A fitted model's guesses for materials that may not exist

ML-r2SCAN+rVV10 predicts that a film of B2 YAg(111) on tetragonal Ta2Ni(110) (remark: this method failed a lab check) has a separation work of 3.64 J m⁻². ML-r2SCAN+rVV10 predicts that a film of rhombohedral CaCN2(01-12) on CrB-type NiB(010) (remark: this method failed a lab check) has a separation work of 0.89 J m⁻². ML-r2SCAN+rVV10 gives a film of cubic Pd3Sn(111) on tetragonal CuInSe2(110) (remark: this method failed a lab check) a separation work of 1.30 J m⁻². ML-r2SCAN+rVV10 gives a film of rhombohedral BaTiO3(11-20) on hexagonal AlN(10-10) (remark: this method failed a lab check) a separation work of 1.77 J m⁻². ML-r2SCAN+rVV10 predicts that a film of pyrochlore Lu2Sn2O7(110) on trigonal La2O3(0001) (remark: this method failed a lab check) has a separation work of 1.27 J m⁻². ML-r2SCAN+rVV10 predicts that I4/mcm Zr2Si(211) on P-4m2 AlInP2(112) [zincblende (110)] (remark: this method failed a lab check) has a separation work of 2.24 J m⁻². ML-r2SCAN+rVV10 gives Pm-3m ScAl3(100) on Pm-3m YMg(100) (remark: this method failed a lab check) a separation work of 2.43 J m⁻². ML-r2SCAN+rVV10 gives Pmc21 AlGaN2(010) [wurtzite (10-10)] on Pm-3m VTc(100) (remark: this method failed a lab check) a separation work of 3.54 J m⁻². ML-r2SCAN+rVV10 predicts that a film of tetragonal MnIr(101) on cubic ZnSe(110) (remark: this method failed a lab check) has a separation work of 1.74 J m⁻². ML-r2SCAN+rVV10 predicts that P-3m1 BaMg2P2(10-11) on I-42d CdSnAs2(110) (remark: this method failed a lab check) has a separation work of 0.60 J m⁻². ML-r2SCAN+rVV10 gives a film of tetragonal InGaP2(001) [zincblende (100)] on trigonal MgBe2N2(10-11) (remark: this method failed a lab check) a separation work of 0.68 J m⁻². ML-r2SCAN+rVV10 predicts that a film of trigonal PtSe2(0001) on cubic BaTe(100) (remark: this method failed a lab check) has a separation work of 0.37 J m⁻². ML-r2SCAN+rVV10 predicts that a film of scheelite-type CaZnF4(112) on monoclinic Zn3Mo2O9(001) (remark: this method failed a lab check) has a separation work of 0.95 J m⁻². ML-r2SCAN+rVV10 gives a film of cubic YPt3(100) on tetragonal AgInS2(110) (remark: this method failed a lab check) a separation work of 2.17 J m⁻². ML-r2SCAN+rVV10 gives a film of orthorhombic Pd7Se4(110) on cubic YPt3(111) (remark: this method failed a lab check) a separation work of 2.76 J m⁻². ML-r2SCAN+rVV10 predicts that P63/mmc Ti(0001) on P63/mmc Hf(0001) (remark: this method failed a lab check) has a separation work of 4.25 J m⁻².